Estimated by a model fitted to DFT

formula & method & remark & W_sep [J/m²] \\
\hline
PbCl2(101)/MgO(100) interface & estimated r²SCAN+rVV10 & - & 0.35 \\
body-centered cubic W(110)/LaRu2(110) interface & estimated r²SCAN+rVV10 & - & 4.91 \\
TmTl(111)/Ta(111) interface & estimated r²SCAN+rVV10 & - & 2.93 \\
Ag3Sn(100)/BaAg2(011) interface & estimated r²SCAN+rVV10 & - & 1.31 \\
Ba(110)/Mo2N(101) stack & estimated r²SCAN+rVV10 & this method has passed no lab check, and failed one on pairs that react & 2.37 \\
ScB2(11-20)/Nb5N6(10-10) interface & estimated r²SCAN+rVV10 & - & 3.91 \\
TiSi(110)/CrSb(0001) interface & estimated r²SCAN+rVV10 & - & 2.37 \\
Fd-3m MgCu2(111) on P4/mmm CuAu(001) & estimated r²SCAN+rVV10 & - & 3.32 \\
Fm-3m Ir(110) on Fm-3m DyH2(111) & estimated r²SCAN+rVV10 & - & 3.81 \\
Pnma NiSi(001) on R-3m RbLaO2(10-14) & estimated r²SCAN+rVV10 & this method failed a lab check: work of separation & 1.3 \\
MgGeP2(101)/hexagonal BN(0001) interface & estimated r²SCAN+rVV10 & - & 0.25 \\
Au(001) on KCl(110) (rock salt structure) & estimated r²SCAN+rVV10 & this method failed a lab check: a work of adhesion's change between two substrates & 0.47 \\
Imm2 Cu2SnTe3(010) on Pm-3m RbCaF3(110) & estimated r²SCAN+rVV10 & this method failed a lab check: work of separation & 0.52 \\
Ce(111) on MgAl2O4(001) (spinel structure) & estimated r²SCAN+rVV10 & this method failed a lab check: a work of adhesion's change between two substrates & 1.14 \\
FePt(001)/BaO2(001) interface & estimated r²SCAN+rVV10 & this method failed a lab check: work of separation & 3.31 \\
Cr2AlC(0001)/TiGe2(111) interface & estimated r²SCAN+rVV10 & - & 3.88 \\
LaS(100)/AlB2(10-12) interface & estimated r²SCAN+rVV10 & - & 1.9 \\
Pm-3m TbHg(110) on Pmmn Ag3Sn(001) & estimated r²SCAN+rVV10 & - & 1.84 \\
CoSi2(110)/K3Sb(0001) interface & estimated r²SCAN+rVV10 & this method failed a lab check: work of separation & 0.86 \\
Ir3Si(001)/Bi2SiO5(100) interface & estimated r²SCAN+rVV10 & this method failed a lab check: work of separation & 2.95 \\
Fd-3m MgCu2(100) on Fm-3m Ag(111) & estimated r²SCAN+rVV10 & - & 2.28 \\
Rb2TeCl6(110)/CaPtO3(110) interface & estimated r²SCAN+rVV10 & - & 0.72 \\
Cmcm Fe3Al2Si4(021) on Pm-3m Cu3Au(100) & estimated r²SCAN+rVV10 & - & 3.43 \\
NbB2(0001)/InSe(0001) [P-6m2] interface & estimated r²SCAN+rVV10 & this method failed a lab check: work of separation & 2 \\